ScAg4/SiGe(110) interface
functional: ML-r²SCAN with HSE06 band edges
remark: this method failed a lab check
electron barrier: 0.54 eV

HfN(100)/1L MoS2 junction
functional: ML-r²SCAN+rVV10
unrelaxed work of separation: 1.52 J/m²